ML-r²SCAN gives ZnAcFrTe3 [Cmcm, orthorhombic] a r2SCAN-BTE orientationally averaged lattice thermal conductivity at 300 K in the isotopically pure limit of 0.62 W/m·K. ML-r2SCAN+rVV10 gives ordered In0.75Ga0.25Sb [I-42m, tetragonal] (evaluated at temperature T = 300 K) a lattice thermal conductivity without isotope scattering of 11.6 W/m·K. ML-r²SCAN predicts that Ra(HF2)2 [Fddd] (at 300 K) has a lattice thermal conductivity without isotope scattering of 1.43 W/m·K. ML-r²SCAN predicts that Cd3V2O8 [C2] (at 300 K) has a lattice thermal conductivity without isotope scattering of 1.35 W/m·K. ML-r²SCAN predicts that Ga2Sr3P4 [R3, rhombohedral] has a r2SCAN-BTE orientationally averaged lattice thermal conductivity at 300 K in the isotopically pure limit of 1.89 W/m·K. ML-r²SCAN gives Ac2Si2S7 [P-1, triclinic] a r2SCAN-BTE orientationally averaged lattice thermal conductivity at 300 K in the isotopically pure limit of 0.94 W/m·K. ML-r2SCAN+rVV10 gives K4As4Se9S3 [Immm] (at 300 K) a lattice thermal conductivity without isotope scattering of 0.34 W/m·K. ML-r2SCAN+rVV10 gives Bi2AcRb3Te6 [C2/m, monoclinic] (evaluated at temperature T = 300 K) a lattice thermal conductivity without isotope scattering of 0.93 W/m·K. ML-r²SCAN predicts that TaKTe2 [P63/mmc, hexagonal] (evaluated at temperature T = 300 K) has a lattice thermal conductivity without isotope scattering of 3.8 W/m·K. ML-r²SCAN predicts that ZnThAsN [R-3m, rhombohedral] (evaluated at temperature T = 300 K) has a lattice thermal conductivity without isotope scattering of 8.1 W/m·K. ML-r²SCAN predicts that BaAu2SnS4 [I222] (at 300 K) has a lattice thermal conductivity without isotope scattering of 1.15 W/m·K. ML-r2SCAN+rVV10 predicts that Mg4Zn4TeS7 [R3] has a r2SCAN-BTE orientationally averaged lattice thermal conductivity at 300 K in the isotopically pure limit of 9.4 W/m·K. ML-r2SCAN+rVV10 predicts that Zn5Hg5Te2Se4S4 [I-4] (temperature: 300) has a r2SCAN-BTE orientationally averaged lattice thermal conductivity at 300 K in the isotopically pure limit of 0.63 W/m·K. ML-r2SCAN+rVV10 gives Mg3LaSb3 [R-3, rhombohedral] (evaluated at temperature T = 300 K) a lattice thermal conductivity without isotope scattering of 3.8 W/m·K. ML-r2SCAN+U+rVV10 gives VS2O8 [P1, triclinic] (evaluated at temperature T = 300 K) a lattice thermal conductivity without isotope scattering of 2.20 W/m·K. ML-r2SCAN+rVV10 predicts that RhSF [R3m] (at 300 K) has a lattice thermal conductivity without isotope scattering of 34 W/m·K.